ML-r2SCAN+rVV10 predicts that the Na(110)–B-terminated aluminium diboride-type TiB2(0001) interface (remark: this method failed a lab check) has a work of separation of 2.4 J/m². ML-r2SCAN+rVV10 gives RuAl(110) on LiGaO2(100) (β-NaFeO2 structure) (remark: this method failed a lab check) a work of separation of 2.0 J/m². ML-r2SCAN+rVV10 gives the Ag(001)–Ti-terminated 211 MAX-type Ti2AlC(0001) interface (remark: this method failed a lab check) a work of separation of 3.3 J/m². ML-r2SCAN+rVV10 predicts that the Au(111)–FeB-type ZrSi(210) interface (remark: this method failed a lab check) has a work of separation of 2.6 J/m². ML-r2SCAN+rVV10 gives the Na(110)–MnP-type IrSi(010) interface (remark: this method failed a lab check) a work of separation of 1.8 J/m². ML-r2SCAN+rVV10 predicts that the Ni(001)–β-NaFeO2-type MgSiN2(100) interface (remark: this method failed a lab check) has a work of separation of 2.6 J/m². ML-r2SCAN+rVV10 predicts that the Pd(111)–MnP-type IrSi(010) interface (remark: this method failed a lab check) has a work of separation of 4.1 J/m². ML-r2SCAN+rVV10 predicts that the Cd(0001)–zircon-type ZrSiO4(101) interface (remark: this method failed a lab check) has a work of separation of 0.8 J/m². ML-r2SCAN+rVV10 gives the Pt(001)–Sr-terminated cubic perovskite-type SrMoO3(001) interface (remark: this method failed a lab check) a work of separation of 2.0 J/m². ML-r2SCAN+rVV10 gives the CoAl(110)–V-terminated cubic perovskite-type SrVO3(001) interface (remark: this method failed a lab check) a work of separation of 1.9 J/m². ML-r2SCAN+rVV10 predicts that the Ba(110)–matlockite-type BiOCl(001) interface (remark: this method failed a lab check) has a work of separation of 1.1 J/m². ML-r2SCAN+rVV10 predicts that the Co(0001)–N-terminated ε-Fe2N-type Ta2N(11−21) interface (remark: this method failed a lab check) has a work of separation of 3.0 J/m². ML-r2SCAN+rVV10 predicts that the Tl(0001)–HfO2(001) (tetragonal zirconia type) interface (remark: this method failed a lab check) has a work of separation of 0.4 J/m². ML-r2SCAN+rVV10 gives the AgMg(110)–rock salt-type NbC(110) interface (remark: this method failed a lab check) a work of separation of 2.7 J/m². ML-r2SCAN+rVV10 predicts that Na(110) on YAlO3(100) (orthorhombic perovskite structure) (remark: this method failed a lab check) has a work of separation of 0.7 J/m². ML-r2SCAN+rVV10 predicts that NiAl(110) on MoO3(100) (molybdite structure) (remark: this method failed a lab check) has a work of separation of 1.2 J/m².